# ML estimates for possibly hypothetical materials (not simulated directly)

At the ML-TASK level, MgHgZn₂Te₄ in I4̄2m shows a predicted electronic band gap of 2.15 eV.

At the ML-r2SCAN+rVV10 level, CoAl(110) on TiSi(110) (FeB structure) (remark: this method failed a lab check) shows an ideal work of separation (W_sep) of 3.13 J/m².

According to ML-r2SCAN meta-GGA, Ti₃SnSe₈ in P2 has an isotope-pure κ_ph at T = 300 K, averaged over directions (BTE, r2SCAN) of 3.6 W m-1 K-1.

According to ML-r2SCAN meta-GGA, K₅ErMo₄O₁₆ in P3̄m1 has an E_form of -2.47 eV per atom.

At the ML-r2SCAN meta-GGA level, TaV2 on 6H-SiC(0001) shows a specific interface energy γ_i of 0.72 J/m².

At the ML-r2SCAN on a learned potential's paths level, diffusion of interstitial Be in NbCuBe in Pnma (path: the easiest) shows a migration barrier of 0.74 eV.

According to ML-r2SCAN+rVV10, C₆F₁₆Na₂N₂Pt in Cc has an effective hole mass of 33 mₑ.

According to ML-r2SCAN meta-GGA, the (010) surface of Sr₂Mg₃S₅ in Pnnm (from the bulk band edges) has a VBM depth below vacuum of 5.05 eV.

According to ML-HSE06 on a learned potential's paths, diffusion of interstitial Ca in Ca₃(BH₄)₃(BS₃) in Cmc2₁ (ion charge: 2, path: the easiest) has a migration barrier of 1.66 eV.

According to ML-r2SCAN meta-GGA, the (123) surface of Pd₆MgCd₅ in Immm has a WF of 4.43 eV.

At the ML-HSE06 hybrid DFT level, amorphous lanthanum titanium tantalum oxynitride (La₀.₄₆Ti₀.₃Ta₀.₂₄O₁.₀₆₆N₀.₅₄₉) (remark: a learned potential made the glass) shows a predicted bandgap energy with band tails included of 3.50 eV.

At the ML-r2SCAN with HSE06's shift level, amorphous silicon strontium lanthanum oxynitride (Si₀.₇₂Sr₀.₁₆La₀.₁₂O₁.₃₁₇N₀.₃₀₉) (remark: a learned potential made the glass; this method failed a lab check) shows a predicted Tauc gap of 5.44 eV.

According to ML-r2SCAN+rVV10, R-3m NiBr2(0001) on F-43m GaAs(110) (remark: this method failed a lab check) has a separation work of 0.20 J/m².

According to ML-r2SCAN meta-GGA, Hf₂Si deposited on 3C-SiC(100) has a specific interface energy γ_i of 2.06 J/m².

According to ML-r2SCAN+rVV10, the (0001) surface of Ba₂YGa₂Si₂ in R3̄m has a WF of 2.76 eV.

At the ML-r2SCAN with HSE06's shift level, amorphous H94Nb6 oxide (remark: a learned potential made the glass; this method failed a lab check) shows a predicted Tauc gap of 4.74 eV.

At the ML-r2SCAN meta-GGA level, the (001) surface of Si3N4 in Cmcm shows a VBM depth below vacuum of 6.32 eV.

At the ML-r2SCAN+rVV10 level, Ru(0001) on MgF2(101) (rutile structure) (remark: this method failed a lab check) shows an ideal work of separation (W_sep) of 0.68 J/m².

At the ML-HSE06 + SOC level, Al0.4375Ga0.5625Sb/AlSb on GaSb(110) (remark: this method failed a lab check) shows a barrier height for holes going from the first layer to the second layer of 0.24 eV.

At the ML-HSE06 hybrid DFT level, the (0001) surface of MgTiN₂ in P6₃/mmc (from the bulk band edges) shows a VBM depth below vacuum of 2.79 eV.

According to ML-r2SCAN+rVV10 with HSE06 band edges, a Ti(101̄1) contact to single-layer HfS₂ (remark: this method failed a lab check) has an electron barrier height of 0.54 eV.

According to ML-HSE06 hybrid DFT, Ba4NaLu2Zn6O22 in C222 has a predicted electronic band gap of 0.08 eV.

According to ML-r2SCAN meta-GGA, GdNbTe₄ in P2/c has a high-frequency dielectric constant of 15.9.

At the ML-r2SCAN with HSE06's shift level, amorphous Ag–Sb–Se (9 at.% Ag, 36 at.% Sb and 55 at.% Se) (remark: a learned potential made the glass; this method failed a lab check) shows a predicted Tauc gap of 1.21 eV.

At the ML-r2SCAN+rVV10 level, amorphous Al₀.₆₂Ge₀.₃₁Zr₀.₀₇Ox (remark: a learned potential made the glass) shows a density of 3.87 g cm⁻³.

At the ML-r2SCAN meta-GGA level, a dilute Cr impurity in Sn in I4₁/amd shows a solution enthalpy referenced to the pure solute element of 0.97 eV.

At the ML-r2SCAN+rVV10 level, Ba₈HfZrAs₈ in F222 shows an effective hole mass of 1.06 mₑ.

According to ML-r2SCAN+rVV10, amorphous Al₀.₅₆La₀.₃₆Ba₀.₀₈Ox (remark: a learned potential made the glass) has an energy of formation from the elements of -3.43 eV per atom.

According to ML-HSE06 hybrid DFT, KZnF₃ in Pm3̄m has an E_form of -2.74 eV per atom.

At the ML-r2SCAN+rVV10 level, C₄H₁₄Ga₂N₂F₅ in C2/c shows an E_form of -0.90 eV per atom.

At the ML-r2SCAN+rVV10 level, amorphous In22Te78 (remark: a learned potential made the glass) shows a modulus of elasticity of 22.1 GPa.

At the ML-r2SCAN+rVV10 level, ZnWO₄ in P2/c shows a B_0 of 166 GPa.